- NbO(PO4) (Pca21), at 300 K: ML-r2SCAN isotopically pure lattice thermal conductivity 2.6 W/(m K)
- intermetallic Sc2ZnGa8 (P4/mmm): ML-r2SCAN formation energy -0.3 eV per atom